Learned estimates of DFT results:

We ran ML-r2SCAN with HSE06 band edges on Zr$_{3}$In on top of GaN(0001) (remark: this method failed a lab check) and found that its hole barrier is 2.4 eV.
When V$_{3}$Sn on top of SiGe(001) is calculated with ML-r2SCAN with HSE06 band edges (remark: this method failed a lab check), the hole barrier is 0.4 eV.
We ran ML-r2SCAN with HSE06 band edges on HfNi$_{2}$Ga on top of AlGaN$_{2}$(000$\bar{1}$) (remark: this method failed a lab check) and found that its hole barrier is 2.4 eV.
When ReSi on top of diamond(110) is calculated with ML-r2SCAN with HSE06 band edges (remark: this method failed a lab check), the hole barrier is 0.8 eV.
When Pd5B2 on AlGaN2(000-1) is calculated with ML-r2SCAN with HSE06 band edges (remark: this method failed a lab check), the hole barrier is 2.2 eV.
When ScIr on top of AlGaN$_{2}$(0001) is calculated with ML-r2SCAN with HSE06 band edges (remark: this method failed a lab check), the hole barrier is 2.8 eV.
When VPd$_{3}$ on top of Si(001) is calculated with ML-r2SCAN with HSE06 band edges (remark: this method failed a lab check), the hole barrier is 0.5 eV.
When Cu$_{2}$Sb on top of diamond(110) is calculated with ML-r2SCAN with HSE06 band edges (remark: this method failed a lab check), the hole barrier is 1.1 eV.
When PdPb$_{2}$ on top of SiGe(001) is calculated with ML-r2SCAN with HSE06 band edges (remark: this method failed a lab check), the hole barrier is 0.2 eV.
We ran ML-r2SCAN with HSE06 band edges on Mo$_{3}$Ge on top of AlP(001) (remark: this method failed a lab check) and found that its hole barrier is 1.6 eV.
We ran ML-r2SCAN with HSE06 band edges on PdSi on CdZnTe2(110) (remark: this method failed a lab check) and found that its hole barrier is 0.8 eV.
We ran ML-r2SCAN with HSE06 band edges on PdGa$_{5}$ on top of Ge(111) (remark: this method failed a lab check) and found that its hole barrier is 0.0 eV.
When Ca5Ge3 on Si(110) is calculated with ML-r2SCAN with HSE06 band edges (remark: this method failed a lab check), the hole barrier is 0.6 eV.
We ran ML-r2SCAN with HSE06 band edges on Zr$_{5}$Pb$_{3}$ on top of AlN(10$\bar{1}$0) (remark: this method failed a lab check) and found that its hole barrier is 3.3 eV.
When AuGa on Si(111), with segregated Pd is calculated with ML-r2SCAN with HSE06 band edges (remark: this method failed a lab check), the hole barrier is 0.4 eV.
When NbSn$_{2}$ on top of Si(001), with segregated As is calculated with ML-r2SCAN with HSE06 band edges (remark: this method failed a lab check), the hole barrier is 0.7 eV.
We ran ML-r2SCAN with HSE06 band edges on Zr$_{3}$Au on top of AlN(10$\bar{1}$0) (remark: this method failed a lab check) and found that its hole barrier is 3.3 eV.
When TiGa3 on SiGe(110) is calculated with ML-r2SCAN with HSE06 band edges (remark: this method failed a lab check), the hole barrier is 0.4 eV.
We ran ML-r2SCAN with HSE06 band edges on ScRu on top of InAlAs$_{2}$(110) (remark: this method failed a lab check) and found that its hole barrier is 1.0 eV.
We ran ML-r2SCAN with HSE06 band edges on Hf$_{5}$Sn$_{3}$ on top of c-BN(001) (remark: this method failed a lab check) and found that its hole barrier is 2.7 eV.
We ran ML-r2SCAN with HSE06 band edges on ScGa on top of N-terminated diamond(001) (remark: this method failed a lab check) and found that its hole barrier is 1.8 eV.
When Au$_{3}$In on top of 4H-SiC(0001) is calculated with ML-r2SCAN with HSE06 band edges (remark: this method failed a lab check), the hole barrier is 1.6 eV.
We ran ML-r2SCAN with HSE06 band edges on TiNi on top of 3C-SiC(001) (remark: this method failed a lab check) and found that its hole barrier is 1.8 eV.
We ran ML-r2SCAN with HSE06 band edges on MoIr$_{3}$ on top of AlGaN$_{2}$(0001) (remark: this method failed a lab check) and found that its hole barrier is 1.7 eV.